| crystal | symmetry | system | method | remark | result |
|---|---|---|---|---|---|
| interface of Ge0.375Si0.625 with Ge0.1875Si0.8125 grown on InP(001) | - | - | ML-HSE06 + spin-orbit coupling | this method failed a lab check | valence band lineup (Si0.625Ge0.375 measured from Si0.8125Ge0.1875) 0.1 eV |
| Tb5NiSnTe4S3 | Fddd | - | ML-r2SCAN+rVV10 | - | formation energy -1.7 eV per atom |
| MgBeSe2 | #160 | - | ML-r²SCAN | - | effective mass of a hole (m*_h) 0.9 m₀ |
| Ca4PdSe3 | #166 | neutral V(Se), at the Se-rich extreme | ML-r2SCAN+rVV10 | - | E_form 4.7 eV |
| AlB2-type YSi2(10-10)/rhombohedral MgCN2(01-12) interface | - | - | ML-r2SCAN+rVV10 | this method failed a lab check | interfacial work of separation 0.4 J/m² |
| In (indium) | #141 | dilute limit of Mn doping | ML-r²SCAN | - | solution energy E_sol (elemental solute reference) 0.5 eV |
| Pb2BiAuS4 | #8 | - | ML-HSE06 with spin-orbit coupling where it matters, over all directions | - | electron effective mass 0.3 m₀ |
| CdNbO3F | #11 | cadmium vacancy hopping, ion charge: 2, path: the easiest | ML-HSE06 on a learned potential's paths | - | E_m 1.0 eV |
| SiO2(001) [P4_12_12]/tetragonal Bi2O2Se(103) heterostructure | - | - | ML-r2SCAN+rVV10 with HSE06 band edges | - | valence band lineup (SiO2 measured from Bi2O2Se) -2.9 eV |
| a-Sb41Se59 (at.%) | - | - | ML-r2SCAN+rVV10 | a learned potential made the glass | formation energy E_f -0.2 eV per atom |
| Ba2Ca(O2)3 | #15 | (100)-oriented surface | ML-r²SCAN | - | ionization potential 4.3 eV |
| Sr2Ta5Nb2ReN12 | #156 | (10-10)-oriented surface | ML-RPBE | - | CO adsorption energy (RPBE) -1.9 eV |
| amorphous Si71As19La10 oxide | - | - | an ML model of a learned potential | - | ρ 2.8 g/cm^3 |
| K3Ag3Sb2 | #166 | Ag(i) | ML-HSE06 | further charges may be stable | (+/0) thermodynamic transition level above the valence band edge 1.5 eV |
| interface of Ga0.875In0.125Sb with In0.8125Al0.1875As0.125P0.875 grown on In0.875Al0.125As(001) | - | - | ML-HSE06 + spin-orbit coupling | this method failed a lab check | conduction band lineup (In0.8125Al0.1875As0.125P0.875 measured from In0.125Ga0.875Sb) -0.3 eV |
| Ba6AsS2Br3 | #12 | - | ML-HSE06 | - | predicted electronic band gap 0.0 eV |
| Ag2AuBiSe4 | I-4 | - | ML-HSE06 | - | predicted electronic band gap 0.0 eV |
| KBeFrCl4 | P21/m | - | ML-HSE06 | - | predicted electronic band gap 6.7 eV |
| Ca5Y3O8 | #65 | - | ML-r²SCAN | - | plasma frequency ω_p 4.3 eV |
| Ni2Ir2Br5Cl5 | #19 | - | ML-r2SCAN+U+rVV10 | - | predicted electronic band gap 1.5 eV |
| Ba2Mn2F11 | #145 | - | ML-HSE06 | - | predicted electronic band gap 3.1 eV |
| hexagonal Zr(0001)/chalcopyrite CuInTe2(110) interface | - | - | ML-r2SCAN+rVV10 | this method failed a lab check | interfacial work of separation 2.2 J/m² |
| interface of AlSb with In0.8125Ga0.1875As0.3125P0.6875 grown on InP(001) | - | - | ML-HSE06 + spin-orbit coupling | this method failed a lab check | valence band lineup (AlSb measured from In0.8125Ga0.1875As0.3125P0.6875) 0.7 eV |
| Mg2GeSiN4 | #109 | - | ML-r²SCAN | - | effective mass of a hole (m*_h) 1.4 m₀ |